# Machine-learning estimates for real and hypothetical materials (not calculations)

compound; functional; interface energy [J/m²]
Re/GaN (000-1) metal-semiconductor junction; ML-r²SCAN; 2.07
Ta2Ni/CdZnTe2 (001) metal-semiconductor junction; ML-r²SCAN; 0.97